Estimates, from a fitted model

# ML-estimated thermal conductivity [W m⁻¹ K⁻¹]
Li2CuAs is 4.22
Sr3Ge2O7 is 2.71
Cd0.5Hg0.5Te (F-43m) is 1.40
CsHf0.19W1.81O6 is 1.68
InAs0.55Sb0.45 is 7.8
AgCl0.97Br0.03 is 0.73
selenium monoxide (SeO) is 3.74
Na2YLuF8 is 3.42
BiTaZn2 (Fm-3m) is 9.8
Tl2Si3O9 is 3.82
CsRu2Br7 is 0.66
CdS0.22Te0.78 is 1.94
Br2FTl (I4/mcm) is 0.51
Ti1.007Se0.2S1.8 is 3.13
NaGaPt6Pb3O14 is 2.29
CuSiSe2 is 2.41
Rb5Sb3Sn is 0.64
CoSiSn is 46.8
MnZn2Bi5 is 6.7
AgP3Se5 is 1.52
Ca2.87Fe0.13Al2Si3O12H0.28 is 5.7
TePdIBr is 0.99
Ba2Bi2O2S3 is 0.95
Sn3Sb4 (P31c) is 15.0